Ta5As4 on a Si (001) substrate, with C segregation by ML-r²SCAN with HSE06 band edges (remark: this method failed a lab check) -> Schottky barrier to the conduction band 0.5 eV
junction between Ca0.5Pb0.5GeO3 and K0.5Ag0.5SbO3, strained to SrHf0.75Ti0.25O3 (001) by an ML model of a dielectric-dependent hybrid+SOC (remark: this method failed a lab check) -> conduction band discontinuity ΔEc (positive if higher in K0.5Ag0.5SbO3) -0.8 eV
Na2CuC2O6 [P2_1/c] by ML-DFT-r2SCAN -> hole eff. mass 6 m0
K4Rb2Zn3O6 [C2/c], (10-1) surface, from the bulk band edges by ML-DFT-HSE06 -> ionization energy 3.3 eV
melt-quenched amorphous TiO2–Al2O3 (71 mol% TiO2, 29 mol% Al2O3) by ML-DFT-r2SCAN (remark: a learned potential made the glass) -> static dielectric constant 19
AlSb/In0.3125Al0.4375Ga0.25Sb on GaSb(001) by ML-HSE06+SOC (remark: this method failed a lab check) -> valence band discontinuity ΔEv (positive if higher in AlSb) -0.4 eV
TeAl6O12 [R-3] by ML-DFT-HSE06 -> predicted bandgap 5.3 eV
RbNa2NbO4 [I-42m] by ML-DFT-r2SCAN (remark: without LO-TO splitting) -> highest-frequency Γ mode without LO–TO splitting 788 cm⁻¹